These notes report only estimates from a machine-learned model of what the named methods would give, not calculations or measurements. Some random noise has been added.

The relaxed separation energy per unit area that ML-predicted r²SCAN+rVV10 assigns to gallium(010) on nickel disilicide (110) (fluorite structure) with 0.62 ML of Cl where the two meet (remark: this method has passed no lab check, and failed one on pairs that react) is 0.8 J/m².
When copper(001) in contact with vanadium pentoxide (001) (shcherbinaite structure) across an interface containing B at 0.20 monolayer coverage (remark: this method failed a lab check: a work of adhesion's change between two substrates) is treated with ML-predicted r²SCAN+rVV10, the interfacial work of separation (both surfaces relaxed, impurity retained by the one that binds it more strongly) is 1.1 J/m².
Result for an interface holding 4.7 atoms of F per square nanometre between ruthenium(0001) and tin dioxide (110) (rutile structure) (remark: not checked against measurements), ML-predicted r2SCAN level, work of separation (relaxed, with the impurity staying on whichever surface gives the lower energy): 1.6 J/m².
Next is the silver(111)/Ca-ended calcium stannate (010) (orthorhombic perovskite structure) boundary decorated with a sheet density of 5.3e14 N atoms per cm² (remark: not checked against measurements), where ML-predicted r2SCAN puts the relaxed work of adhesion at 0.22 J/m².
For the relaxed adhesion energy (work per area to split the interface, minimized over which surface keeps the impurity) of a film of ruthenium aluminide (110) on indium oxide (110) (bixbyite structure) with N impurities at 6.9e14 cm⁻² at the interface (remark: this method failed a lab check: a work of adhesion's change between two substrates), ML-predicted r²SCAN+rVV10 yields about 1.7 J/m².
The ML-predicted r2SCAN separation energy per unit area (after relaxation, impurity kept on the side that minimizes the energy) for the nickel(001)/SrO-ended strontium titanate (001) (cubic perovskite structure) stack with a sheet density of 1.2e15 Mg atoms per cm² between the layers (remark: not checked against measurements) is 0.50 J/m².
Q: What is the ML-predicted r2SCAN work of adhesion (energy per area to part the interface into relaxed surfaces, leaving the impurity where the energy is lower) for a layer of strontium(111) on a substrate of C-ended tungsten carbide (0001) (tungsten carbide structure) with N at a coverage of 0.57 ML sandwiched between them (remark: not checked against measurements)? A: about 3.64 J/m².
The film-substrate work of separation (including relaxation, with the impurity remaining on the surface where it is more stable) for barium fluoride (110) (fluorite structure) coated with niobium(110), with 6.7e14 O atoms per square centimetre at the boundary (remark: this method failed a lab check: a work of adhesion's change between two substrates), according to ML-predicted r²SCAN+rVV10, is 0.6 J/m².
If you need the relaxed adhesion energy (work per area to split the interface, minimized over which surface keeps the impurity) for lanthanum oxyorthosilicate (100) (X1 oxyorthosilicate structure) covered first with 0.83 ML of Si and then with antimony(0001) (remark: this method failed a lab check: a work of adhesion's change between two substrates), ML-predicted r²SCAN+rVV10 gives 0.5 J/m².
Estimated relaxed work of separation (impurity left on the energetically preferred surface) for an interface holding 1.3e15 atoms/cm² of Cl between thallium(0001) and disilicon dinitride oxide (110) (sinoite structure) (remark: not checked against measurements) (ML-predicted r2SCAN): 0.3 J/m².
Here the relaxed adhesion energy (work per area to split the interface, minimized over which surface keeps the impurity) for the thallium(0001)-on-ditungsten carbide (101) (ζ-Fe2N structure) interface carrying an amount of S equivalent to 0.46 ML (remark: this method has passed no lab check, and failed one on pairs that react) is given by ML-predicted r²SCAN+rVV10 as 1.2 J/m².
The ML-predicted r²SCAN+rVV10 result for the work of separation of lead(001) on Sn-ended zirconium tin carbide (0001) (211 MAX structure) with 8.7 atoms of F per square nanometre trapped beneath the film (remark: this method has passed no lab check, and failed one on pairs that react) is about 0.80 J/m².
